At the ML-r2SCAN with HSE06 band edges level, FeB4 on ZnO(0001) (remark: this method failed a lab check) shows an n-type Schottky barrier height of -0.60 eV.

At the ML-DFT (r2SCAN) level, Ca3Al2O6 (C2/m) shows a rigidity modulus of 52 GPa.

At the ML-DFT (r2SCAN) level, SrSe2O5 (P21/c) shows a static k value of 8.4.

According to ML-DFT (r2SCAN), Hf6PtAlBi (P-6) has an estimated bandgap of 0.00 eV.